## amorphous SiO2/HfO2 with an oxide layer of 75% Ho and 25% Nb
ML-DFT-r2SCAN results
remark: a learned potential made the glass; this method failed a lab check; the HfO2 is largely crystalline
V_th shift: -0.228 V

## monoclinic Dy2Nb3Ge4 [P2_1/c], V_{Nb} (q = 0) defect, μ_Nb at the Nb-rich limit
ML-DFT-r2SCAN results
E_f: 2.52 eV

## monolayer Sb2Te3 on Os(10-10)
ML-r2SCAN+rVV10 with HSE06 band edges results
remark: this method failed a lab check
Schottky barrier height for electrons: -0.06 eV

## Ca3Hf3Cu2Pt2Au2 [Imm2]
ML-DFT-r2SCAN results
estimated VBM–CBM gap: 0.00 eV

## non-crystalline Ge0.08Sb0.33Te0.59
ML-r2SCAN+rVV10 results
remark: a learned potential made the glass
energy of formation from the elements: 0.02 eV/atom

## amorphous Si66Sr27Al7 oxide
ML-r2SCAN+rVV10 results
remark: a learned potential made the glass
material density: 3.01 g/cm^3

## orthorhombic Zr6Be2Zn3SiO19 [Cmcm], O_{i} defect, at the chemical potential limit most favorable to the defect
ML-r2SCAN with HSE06 band edges results
remark: further charges may be stable
E_form (E_F at midgap): 2.20 eV

## tetragonal V2SiIr4Pt6 [I4/mmm]
ML-DFT-r2SCAN results
enthalpy of formation: -0.46 eV/atom

## Ca4Nd4Ga3AlO16 [P1]
ML-rev-vdW-DF2 results
remark: 4f levels left out
estimated VBM–CBM gap: 4.10 eV

## non-crystalline Y0.52Al0.29Si0.19O1.59
ML-DFT-r2SCAN results
remark: a learned potential made the glass
form. energy: -3.45 eV/atom

## trigonal NiTe2(0001)/tetragonal Ba2SnO4(001) stack
ML-r2SCAN+rVV10 with HSE06 band edges results
remark: this method failed a lab check
Schottky barrier height for electrons: 3.15 eV

## orthorhombic IrSiS [Pbca]
ML-DFT-r2SCAN results
electronic contribution to the dielectric constant from r2SCAN: 13.5

## monoclinic InV3O9 [C2/c], (11-1) surface, from the bulk band edges
ML-DFT-r2SCAN results
VBM depth below vacuum: 9.06 eV

## tetragonal CZGeS [I-4]
ML-DFT-r2SCAN results
average linear thermal expansivity at T = 300 K: 10.0 ppm/K

## Pd(111)/Y2SiO5(001) (X2 oxyorthosilicate type) interface
ML-r2SCAN+rVV10 with HSE06 band edges results
Schottky barrier height for electrons: 4.02 eV

## rhombohedral MnAl3C3 [R3m], (0001) surface
ML-DFT-PBEsol results
work function Φ: 3.85 eV

## Mg(10-10)/1L-HfSe2 junction
ML-r2SCAN+rVV10 with HSE06 band edges results
remark: this method failed a lab check
Schottky barrier height for electrons: 0.16 eV

## monoclinic Sr2BaSeO6 [P2_1/c]
ML-DFT-r2SCAN results
ε_s: 16.1

## Pb(110)/1L-GaS junction
ML-r2SCAN+rVV10 with HSE06 band edges results
remark: this method failed a lab check
Schottky barrier height for electrons: 0.42 eV

## Al2O3 with a NiPb overlayer, with 2 O/nm² at the interface
ML-DFT-r2SCAN results
remark: a learned potential made the glass; this method failed a lab check
WF_eff: 4.50 eV

## Sr2InVO6 [Fm-3m], (110) surface
ML-DFT-r2SCAN results
surface energy per unit area: 1.08 J m-2

## non-crystalline yttrium silicon titanium oxynitride (Si/(Y+Si+Ti) = 0.26, Ti/(Y+Si+Ti) = 0.08, N/(N+O) = 0.15)
ML-DFT-HSE06 results
remark: a learned potential made the glass
estimated bandgap with tail states: 4.00 eV

## K2NaTaSi2 [P-4m2]
ML-LAK results
estimated VBM–CBM gap: 0.74 eV

## Pnnm CaCl2(010) on P-3m1 SrMg2Bi2(10-11)
ML-r2SCAN+rVV10 with HSE06 band edges results
valence band offset E_v(CaCl2) − E_v(SrMg2Bi2): -4.86 eV

## rhombohedral Zr7B8N3 [R3m]
ML-DFT-r2SCAN results
estimated VBM–CBM gap: 0.00 eV

## tetragonal In5Se8 [P-42m], (001) surface
an ML model of the study of adsorption in HSE06 (starting from r2SCAN's structures) results
HSE06 adsorption energy of H2O: -0.50 eV

## monolayer GaS on Re(10-10)
ML-r2SCAN+rVV10 with HSE06 band edges results
remark: this method failed a lab check
Schottky barrier height for electrons: 0.89 eV

## non-crystalline Ga0.26Sb0.23Te0.42S0.09
ML-DFT-HSE06 results
remark: a learned potential made the glass
estimated band gap (tail states excluded): 1.59 eV

## La2YAu2 [P4/mbm]
ML-DFT-r2SCAN results
bulk modulus: 63 GPa

## orthorhombic Si2N2O(110) covered by rhombohedral RbTbS2(10-14)
ML-r2SCAN+rVV10 results
remark: this method failed a lab check
W_sep: 1.14 J m-2

## orthorhombic terbium cobaltate
ML-DFT-HSE06 results
remark: 4f levels left out
estimated VBM–CBM gap: 3.18 eV

## Ni2Si contact to GaP(110)
ML-DFT-r2SCAN results
interface energy: 1.35 J m-2